crystal  functional  GB segregation free energy [eV]
I in Ir at 900 K  ML-r2SCAN  -1.75
solid solution of sulfur in palladium at a temperature of 600 K  ML-r2SCAN  -1.08